Surrogate-model predictions

estimated hybrid DFT (HSE06) gives the Ba–Cu complex (BaHf–CuHf) in monoclinic hafnia (P2<sub>1</sub>/c) (remark: shallow levels aren't counted) a transition level above valence band (-3/-4) of 2.9 eV.
estimated hybrid DFT (HSE06) gives the Al–Sc complex (AlC–ScC) in 3C-silicon carbide (F-43m) (remark: shallow levels aren't counted) a transition level above valence band (0/-1) of 1.87 eV.
surrogate hybrid DFT (HSE06) gives Mg on Be's site next to interstitial C in wurtzite BeO (P63mc) a binding energy (positive if they attract) (between neutral defects) of 0.81 eV.
estimated hybrid DFT (HSE06) predicts that the In–Zn complex (InSi–ZnSi) in diamond cubic silicon (Fd-3m) (remark: shallow levels aren't counted) has a transition level below conduction band (0/-1) of 0.63 eV.